These calculated values have been blurred a little, so none is exact

Magnesium on the hafnium site paired with tin on the hafnium site in m-HfO$_{2}$ was studied in approximate DFT-HSE06, where its binding energy (positive if they attract) (Mg_Hf(-2) + Sn_Hf(0) → Mg_Hf–Sn_Hf(-2)) equals -0.32 eV.
Be on Si's site next to vanadium (V, which isn't a vacancy) on Si's site in 4H-SiC (P63mc) was studied in approximate DFT-HSE06, where its binding energy (positive if they attract) (between neutral defects) equals 1.47 eV.